{"formula": "orthopyroxene MgGeO3", "case": "germanium-site antimony", "xc": "ML-HSE06", "remark": "further charges may be stable", "transition level above valence band (+1/0) [eV]": 3.51}
{"formula": "Sb(0001)/CuGaSe2(110) interface", "xc": "ML-r2SCAN+rVV10", "remark": "this method failed a lab check", "work of separation [J/m²]": 0.33}
{"formula": "Al3Sc(111) on Mo2C(111) (ζ-Fe2N structure)", "xc": "ML-r2SCAN+rVV10", "remark": "this method failed a lab check", "work of separation [J/m²]": 3.15}
{"formula": "Ca4W3Mo2N10H2", "sg": "P63/mmc, No. 194", "xc": "ML-r2SCAN+rVV10", "formation energy [eV per atom]": -1.07}
{"formula": "TbAu4As2", "sg": "F-43m", "xc": "ML-r2SCAN", "bulk modulus [GPa]": 104}
{"formula": "Sr3MgCrNi3", "sg": "Cmcm, No. 63", "xc": "ML-r2SCAN", "plasma frequency [eV]": 2.28}
{"formula": "Ba2MnTe3", "sg": "Pnma, No. 62", "case": "antisite manganese on the barium sublattice", "xc": "ML-HSE06", "remark": "further charges may be stable", "transition level above valence band (0/-1) [eV]": 1.66}
{"formula": "Ta0.53Si0.38Ti0.09O2.265 glass", "xc": "an ML model of a learned potential", "density [g/cm³]": 4.75}
{"formula": "Lu/Si(001) interface, with Sn segregation", "xc": "ML-r2SCAN", "interface energy [J/m²]": -1.57}
{"formula": "BeB4PtS7O2", "sg": "P-3m1, No. 164", "xc": "ML-r2SCAN", "electronic permittivity by r2SCAN": 6.13}
{"formula": "AgMg(110)/WO2(100) stack", "xc": "ML-r2SCAN+rVV10", "remark": "this method failed a lab check", "work of separation [J/m²]": 1.67}
{"formula": "cubic C(110) deposited on Dy2Si2O7(010) [C2/m]", "xc": "ML-r2SCAN+rVV10 with HSE06 band edges", "remark": "4f levels left out", "valence offset (film less substrate) [eV]": 1.10}